Surrogate-model predictions

ML-HSE06 predicts that K on Hf's site next to Na on Hf's site in HfO2 (Pca21) has a binding energy of the complex for E_F at midgap (isolated defects minus complex) of -1.09 eV.